Estimated by a model fitted to DFT

| compound | theory | remark | work of separation [J/m²] |
|---|---|---|---|
| body-centered cubic Ta(100) on an orthorhombic V3B4(110) substrate | ML-predicted r2SCAN+rVV10 | - | 4.79 |
| tetragonal SrMoO4(001) on a tetragonal AgTcO4(001) substrate | ML-predicted r2SCAN+rVV10 | - | 0.96 |
| trigonal La2O2S(0001) on an orthorhombic GeS(001) substrate | ML-predicted r2SCAN+rVV10 | - | 0.52 |
| cubic Ag2O(110) on a m-LaVO4(001) substrate | ML-predicted r2SCAN+rVV10 | - | 0.92 |
| rhombohedral CuFeO2(01-12) on a cubic BaZrO3(100) substrate | ML-predicted r2SCAN+rVV10 | - | 1.57 |
| tetragonal Mo2N(001) on a tetragonal YSi2(001) substrate | ML-predicted r2SCAN+rVV10 | - | 3.04 |
| cubic TmAu(100) on an orthorhombic CaSO4(010) substrate | ML-predicted r2SCAN+rVV10 | this method failed a lab check: work of separation | 0.92 |
| P6422 TaSi2(0001) on Im-3m Fe(111) | ML-predicted r2SCAN+rVV10 | - | 4.42 |
| tetragonal MgH2(101) on a cubic K2O(111) substrate | ML-predicted r2SCAN+rVV10 | - | 0.27 |
| hexagonal Co(0001) on a D019 Ti3Al(10-10) substrate | ML-predicted r2SCAN+rVV10 | - | 4.53 |
| hexagonal SrAg5(10-10) on an α-Ga(001) substrate | ML-predicted r2SCAN+rVV10 | - | 1.64 |
| Au(001) on a MoSi-terminated A15-structured Mo3Si(001) substrate | ML-predicted r2SCAN+rVV10 | this method has passed no lab check, and failed one on pairs that react | 2.93 |
| Fdd2 Y3Ge5(001) on Fm-3m ScSb(100) | ML-predicted r2SCAN+rVV10 | - | 1.22 |
| tetragonal CoPt(001) on an anti-ThCr2Si2-type Gd2BiO2(103) substrate | ML-predicted r2SCAN+rVV10 | - | 2.54 |
| cubic LaB6(111) on a γ-Ni(100) substrate | ML-predicted r2SCAN+rVV10 | - | 3.01 |
| Fm-3m Al(110) on P4/mmm NbIr(101) | ML-predicted r2SCAN+rVV10 | - | 3.42 |
| body-centered cubic W(111) on a cubic Laves phase MgCu2(111) substrate | ML-predicted r2SCAN+rVV10 | - | 3.88 |
| rhombohedral KLaTe2(10-14) on a cubic Ag2O(100) substrate | ML-predicted r2SCAN+rVV10 | - | 1.66 |
| I4/mmm ZrH2(112) on Fm-3m Au(100) | ML-predicted r2SCAN+rVV10 | - | 2.46 |
| hexagonal ZrNi3(10-11) on a hexagonal ScB2(0001) substrate | ML-predicted r2SCAN+rVV10 | - | 5.71 |
| tetragonal ThOTe(001) on an orthorhombic BaZnOS(001) substrate | ML-predicted r2SCAN+rVV10 | - | 0.37 |
| Pm-3m Ti3AlN(100) on P63/mmc Ru(0001) | ML-predicted r2SCAN+rVV10 | - | 4.5 |
| body-centered cubic W(110) on an orthorhombic BaAg2(112) substrate | ML-predicted r2SCAN+rVV10 | - | 2.49 |
| La(001) on a Ru-terminated caesium chloride-structured RuSi(111) substrate | ML-predicted r2SCAN+rVV10 | this method has passed no lab check, and failed one on pairs that react | 3.75 |